Estimates for ideal, clean interfaces

formula & theory & remark & W_sep [J/m²] \\
\hline
fcc Cu(111) on cubic InSb(110) & surrogate r²SCAN+rVV10 & this method failed a lab check: work of separation & 1.5 \\
rutile-type RuO2(100) on hexagonal BN(0001) & surrogate r²SCAN+rVV10 & this method failed a lab check: work of separation & 0.33 \\
monoclinic Cu6Sn5(100) on tetragonal Ta2Ni(101) & surrogate r²SCAN+rVV10 & - & 3.6 \\
cubic SrCl2(111) on cubic CeO2(111) & surrogate r²SCAN+rVV10 & - & 0.38 \\
Pm-3n Mo3Ge(100) on Fm-3m CaO(100) & surrogate r²SCAN+rVV10 & this method failed a lab check: work of separation & 1.61 \\
spinel ZnRh2O4(110) on cubic RbAu(110) & surrogate r²SCAN+rVV10 & - & 1.73 \\
fluorite-type PtIn2(111) on hexagonal FeSn(0001) & surrogate r²SCAN+rVV10 & - & 1.89 \\
trigonal SnS2(0001) on trigonal La2O2S(0001) & surrogate r²SCAN+rVV10 & - & 0.35 \\
cubic TiN(100) on cubic TiIr3(100) & surrogate r²SCAN+rVV10 & - & 2.93 \\
cubic ZrC(100) on tetragonal XeIF7(001) & surrogate r²SCAN+rVV10 & this method failed a lab check: work of separation & 0.59 \\
P63/mmc Ti2AlN(0001) on P63/mmc Pt2Si3(0001) & surrogate r²SCAN+rVV10 & - & 4.28 \\
orthorhombic ScSi(001) on cubic GaAs(100) & surrogate r²SCAN+rVV10 & this method failed a lab check: work of separation & 1.48 \\